Cu3Au(111)–MoB(110) interface; ML-r2SCAN+rVV10 (remark: this method failed a lab check); work of separation 3.10 J m-2
Sr(001)–YB2(10−11) interface; ML-r2SCAN+rVV10 (remark: this method failed a lab check); work of separation 1.30 J m-2
W(110)–KBr(110) interface; ML-r2SCAN+rVV10 (remark: this method failed a lab check); work of separation 0.56 J m-2
CuAu(101) on TaB(101) (CrB structure); ML-r2SCAN+rVV10 (remark: this method failed a lab check); work of separation 3.19 J m-2
Al(111) on Mo-ended Mo3Si(001) (A15 structure); ML-r2SCAN+rVV10 (remark: this method failed a lab check); work of separation 3.30 J m-2
Ru(0001)–KMgF3(110) interface; ML-r2SCAN+rVV10 (remark: this method failed a lab check); work of separation 0.65 J m-2
Ta(110) on VSi-ended V3Si(001) (A15 structure); ML-r2SCAN+rVV10 (remark: this method failed a lab check); work of separation 4.82 J m-2
Li(110)–Ti-terminated Ti5Si3(10−11) interface; ML-r2SCAN+rVV10 (remark: this method failed a lab check); work of separation 1.93 J m-2
AgMg(110)–TiO2-terminated SrTiO3(001) interface; ML-r2SCAN+rVV10 (remark: this method failed a lab check); work of separation 1.35 J m-2
Tl(0001) on RuO2(100) (rutile structure); ML-r2SCAN+rVV10 (remark: this method failed a lab check); work of separation 1.27 J m-2
Rh(111)–Ni2Si(101) interface; ML-r2SCAN+rVV10 (remark: this method failed a lab check); work of separation 4.51 J m-2
Ce(111)–NbB(111) interface; ML-r2SCAN+rVV10 (remark: this method failed a lab check); work of separation 3.38 J m-2